Learned estimates of DFT results for materials that may not exist.

B3CCa4Fe3O15 (space group P63)
functional: ML-r2SCAN+U shifted to the HSE06 gap
predicted absorption edge offset above E_g: 0.091 eV

CoNb2Pd (space group P4/mmm)
functional: ML-DFT (r2SCAN)
interconnect figure of merit ρλ: 9.4 ×10⁻¹⁶ Ω m²